Machine-learning estimates, not calculations

Formula, Space group, Case, Theory, Remark, Result
HfO2, Pca21, "Fe on Hf's site next to interstitial vanadium (V, which isn't a vacancy)", estimated HSE06, -, complex binding energy (isolated defects minus complex) for Fe_Hf (q = -2) + vanadium_i (q = +1) -> (Fe_Hf–vanadium_i) (q = -1) 1.31 eV
low quartz (SiO2), -, Lu on the Si sublattice and a single F atom replacing O side by side, ML-estimated HSE06, -, energy released by the reaction F_O(+1) + Lu_Si(-1) → F_O–Lu_Si(0) 2.69 eV
wurtzite GaN, -, nearest-neighbour configuration of one Re atom in place of a host Ga atom and a single Cl atom replacing N, ML-predicted HSE06, -, stabilization energy of the pair in Cl_N(+2) + Re_Ga(+3) → Cl_N–Re_Ga(+5) -2.61 eV
4H-SiC, -, first-neighbour pair formed by the F_Si substitutional defect and one Al atom in place of a host C atom, estimated HSE06, shallow levels aren't counted, thermodynamic +2/+1 level above the valence band 0.84 eV
"Hf0.5Zr0.5O2 in hafnia's polar orthorhombic form, with Hf and Zr in alternate (001) planes", -, As on Hf's site next to Mg on Hf's site, estimated HSE06, shallow levels aren't counted, transition level above valence band (+1/-1) 1.13 eV
wurtzite AlN, P63mc, Ga on Al's site next to Sr on Al's site, ML-estimated HSE06, shallow levels aren't counted, ε(+2/+1) − E_V 0.1 eV
hexagonal BN, -, complex of a Ga_B substitution and a hafnium atom occupying a boron site, estimated HSE06, -, "binding energy, neutral complex from neutral partners 0.62 eV"
θ-Al2O3, -, Cl on O's site next to interstitial C, ML-estimated HSE06, -, charge-neutral pair binding energy 2.68 eV
silicon, -, substitutional S on the Si site and one Li atom in an interstitial position side by side, ML-HSE06, -, equilibrium binding energy at the conduction band's bottom 0.78 eV
zinc-blende GaP, F-43m, single C atom replacing P and Ge at a site normally held by Ga side by side, ML-estimated HSE06, -, stabilization energy of the pair in C_P(-1) + Ge_Ga(+1) → C_P–Ge_Ga(0) 0.56 eV
rutile TiO2, -, Y at a Ti site paired with a Cr interstitial, surrogate HSE06, -, binding energy (positive if they attract) (Y_Ti(-1) + Cr_i(+3) → Y_Ti–Cr_i(+2)) 0.29 eV
monoclinic ZrO2, -, nearest-neighbor pair of a Ge atom occupying a Zr site and Cd in place of one Zr atom, estimated HSE06, -, binding energy with the Fermi level at the conduction band's bottom -0.38 eV
quartz-type GeO2, -, Al_Ge-In_Ge pair, surrogate HSE06, shallow levels aren't counted, ε(0/-1) referenced to the valence band edge 1.45 eV